Neural-network predictions for materials that may not exist (not calculations):

With ML-HSE06 + SOC, we obtain for the In0.75Ga0.25As0.6875P0.3125/In0.1875Al0.8125As0.8125P0.1875 heterojunction, strained to InAs0.875P0.125 (001) (remark: this method failed a lab check) a conduction band lineup (In0.1875Al0.8125As0.8125P0.1875 measured from In0.75Ga0.25As0.6875P0.3125) of 0.70 eV.

Calculations on the In0.5Ga0.5Sb/In0.3125Ga0.6875As0.25Sb0.75 heterojunction, strained to GaSb (001) with ML-HSE06 + SOC (remark: this method failed a lab check) yield a conduction band lineup (In0.3125Ga0.6875As0.25Sb0.75 measured from In0.5Ga0.5Sb) of -0.25 eV.